Machine-learning estimates, not calculations

With surrogate r2SCAN+rVV10, we obtain for Pm-3m MgAu(100) on Pm-3m MgPd(111) a work of separation of 2.5 J/m^2. Calculations on I-4 Zr3Te(100) on Pm-3m PrMg(110) with surrogate r2SCAN+rVV10 yield a work of separation of 2 J/m^2. With surrogate r2SCAN+rVV10, we obtain for Fm-3m GeTe(100) on F-43m GaSb(100) a work of separation of 0.8 J/m^2. With surrogate r2SCAN+rVV10, we obtain for Pnma Ir3Si4(100) on C2/m Ni3Sn4(100) a work of separation of 2.8 J/m^2. With surrogate r2SCAN+rVV10, we obtain for Nb(110) on ReB2(10−10) (rhenium diboride structure) (remark: this method has passed no lab check, and failed one on pairs that react) a work of separation of 5.4 J/m^2. Calculations on Ba(110) on VB(111) (CrB structure) with surrogate r2SCAN+rVV10 (remark: this method has passed no lab check, and failed one on pairs that react) yield a work of separation of 2.1 J/m^2. With surrogate r2SCAN+rVV10, we obtain for Cmcm Sr2Ta2O7(010) on Fd-3m Ge(110) a work of separation of 0.7 J/m^2. Calculations on the La (111)–S-terminated Ti2SC (0001) interface with surrogate r2SCAN+rVV10 (remark: this method has passed no lab check, and failed one on pairs that react) yield a work of separation of 2.9 J/m^2. Calculations on CuSe2 (101) grown on ScB12 (111) with surrogate r2SCAN+rVV10 yield a work of separation of 2 J/m^2. With surrogate r2SCAN+rVV10, we obtain for InTe (100) grown on In4Te3 (010) (remark: this method failed a lab check: work of separation) a work of separation of 0.3 J/m^2. With surrogate r2SCAN+rVV10, we obtain for the La (001)–SrMoO3 (110) interface (remark: this method has passed no lab check, and failed one on pairs that react) a work of separation of 2.3 J/m^2. With surrogate r2SCAN+rVV10, we obtain for Nd (0001) grown on YCu5 (11-21) a work of separation of 2.4 J/m^2. With surrogate r2SCAN+rVV10, we obtain for hexagonal YSi2 (11-20) grown on LiPd (10-10) a work of separation of 2.7 J/m^2. Calculations on CdTe (110) grown on RbF (100) with surrogate r2SCAN+rVV10 yield a work of separation of 0.2 J/m^2. With surrogate r2SCAN+rVV10, we obtain for TmIn3 (110) grown on MgS (100) (remark: this method failed a lab check: work of separation) a work of separation of 0.7 J/m^2. With surrogate r2SCAN+rVV10, we obtain for Pbcn Mo2C(010) on Pm-3m FeRh(110) a work of separation of 4 J/m^2. Calculations on Sm (0001) grown on TiSi2 (111) [Fddd] with surrogate r2SCAN+rVV10 yield a work of separation of 2.7 J/m^2.